Surrogate-model predictions

film of hexagonal Sr (0001) on tetragonal TaO2 (100) by ML-r2SCAN+rVV10 => ideal work of separation (W_sep) 1.45 J/m²
film of Ni (001) on VC (110) by ML-r2SCAN+rVV10 (remark: this method has passed no lab check, and failed one on pairs that react) => separation work 4.82 J/m²
film of B2 SmRh (111) on trigonal MgCl2 (0001) by ML-r2SCAN+rVV10 (remark: this method failed a lab check: work of separation) => ideal work of separation (W_sep) 0.48 J/m²
P63/mmc Re(0001) on Imm2 Cu2GeTe3(101) by ML-r2SCAN+rVV10 => ideal work of separation (W_sep) 2.44 J/m²
film of monoclinic MoO2 (100) on CaCu5-type YCo5 (10-10) by ML-r2SCAN+rVV10 => ideal work of separation (W_sep) 2.22 J/m²
film of orthorhombic SrSn (001) on monoclinic La2SiO5 (010) by ML-r2SCAN+rVV10 (remark: this method failed a lab check: work of separation) => ideal work of separation (W_sep) 0.83 J/m²
film of hexagonal Ho (0001) on cubic BeSe (111)A by ML-r2SCAN+rVV10 (remark: this method failed a lab check: work of separation) => ideal work of separation (W_sep) 2.03 J/m²
P63mc CdSe(11-20) on Pnma Cd2GeAs4(001) by ML-r2SCAN+rVV10 => ideal work of separation (W_sep) 0.43 J/m²
P4/nmm TaMoN(001) on F-43m GaSb(110) by ML-r2SCAN+rVV10 (remark: this method failed a lab check: work of separation) => ideal work of separation (W_sep) 0.93 J/m²
Fm-3m Pd(100) on Fm-3m K2PdCl6(100) by ML-r2SCAN+rVV10 (remark: this method failed a lab check: work of separation) => ideal work of separation (W_sep) 0.59 J/m²
film of hexagonal ZrB2 (10-11) on face-centered cubic Ac (111) by ML-r2SCAN+rVV10 => ideal work of separation (W_sep) 2.3 J/m²
film of A15 W (111) on InSe (0001) [P-6m2] by ML-r2SCAN+rVV10 (remark: this method failed a lab check: work of separation) => ideal work of separation (W_sep) 2.25 J/m²
Pmmn RuB2(001) on C2/c SrGa4O7(100) by ML-r2SCAN+rVV10 (remark: this method failed a lab check: work of separation) => ideal work of separation (W_sep) 2.55 J/m²
film of tetragonal WSi2 (110) on cubic AlP (111)A by ML-r2SCAN+rVV10 (remark: this method failed a lab check: work of separation) => ideal work of separation (W_sep) 1.77 J/m²
film of CaCu5-type ThIr5 (11-21) on hexagonal AcCl3 (10-10) by ML-r2SCAN+rVV10 (remark: this method failed a lab check: work of separation) => ideal work of separation (W_sep) 0.7 J/m²
film of Cd (0001) on LaAlO3 (11−20) by ML-r2SCAN+rVV10 (remark: this method failed a lab check: a work of adhesion's change between two substrates) => separation work 0.58 J/m²
film of orthorhombic Cu3Sn (001) on orthorhombic ScGe (111) by ML-r2SCAN+rVV10 => ideal work of separation (W_sep) 1.5 J/m²
film of CuAu-type NbIr (100) on hexagonal GaN (11-20) by ML-r2SCAN+rVV10 (remark: this method failed a lab check: work of separation) => ideal work of separation (W_sep) 2.96 J/m²
Pmmn Ag3Sn(001) on Fm-3m BaF2(111) by ML-r2SCAN+rVV10 (remark: this method failed a lab check: work of separation) => ideal work of separation (W_sep) 0.36 J/m²
film of B2 NdZn (111) on body-centered cubic Li (111) by ML-r2SCAN+rVV10 => ideal work of separation (W_sep) 1.68 J/m²
film of L12 NbRh3 (100) on tetragonal Cr5B3 (101) by ML-r2SCAN+rVV10 => ideal work of separation (W_sep) 5.54 J/m²
film of monoclinic MoO2 (010) on full-Heusler Co2MnGe (100) by ML-r2SCAN+rVV10 => ideal work of separation (W_sep) 2.39 J/m²
film of Td-TaIrTe4 (001) on hexagonal WC (10-11) by ML-r2SCAN+rVV10 => ideal work of separation (W_sep) 1.35 J/m²
film of delafossite PtCoO2 (0001) on cubic YB6 (111) by ML-r2SCAN+rVV10 => ideal work of separation (W_sep) 5.17 J/m²
P-3m1 Ta2C(0001) on Fm-3m Pd(111) by ML-r2SCAN+rVV10 => ideal work of separation (W_sep) 5.67 J/m²
film of rutile-type IrO2 (110) on tetragonal Sn (110) by ML-r2SCAN+rVV10 => ideal work of separation (W_sep) 2.16 J/m²
film of tetragonal MoO2 (100) on cubic LaPt2 (111) by ML-r2SCAN+rVV10 => ideal work of separation (W_sep) 2.96 J/m²
film of TiAl3-type NbGa3 (112) on cubic RhSi (100) by ML-r2SCAN+rVV10 => ideal work of separation (W_sep) 2.57 J/m²
film of tetragonal Ba3In2O6 (001) on tetragonal LaOBr (001) by ML-r2SCAN+rVV10 => ideal work of separation (W_sep) 0.37 J/m²
film of Rh (001) on CoSi (110) by ML-r2SCAN+rVV10 (remark: this method has passed no lab check, and failed one on pairs that react) => separation work 4.32 J/m²
film of tetragonal CoPt (001) on tetragonal Hf5Te4 (100) by ML-r2SCAN+rVV10 => ideal work of separation (W_sep) 2.35 J/m²
film of CoAl (110) on Na2O (111) by ML-r2SCAN+rVV10 (remark: this method failed a lab check: a work of adhesion's change between two substrates) => separation work 0.6 J/m²